ML-r²SCAN+rVV10 with HSE06 band edges gives the In(101)/La2SiO5(100) interface an electron barrier of 2.25 eV.